Estimates for ideal, clean interfaces

With estimated r2SCAN+rVV10, we obtain for Pm-3m HoTl(100) on Fm-3m CaF2(110) (remark: this method failed a lab check: work of separation) a work of separation (WoS) of 1.24 J m-2.
With estimated r2SCAN+rVV10, we obtain for R3m NiS(11-20) on P42/mnm V8N(100) a work of separation (WoS) of 4.42 J m-2.